{"formula": "BiGaSe3", "sg": "Pnma", "xc": "ML-r²SCAN + SOC", "r2SCAN gap with the coupling [eV]": 1.2}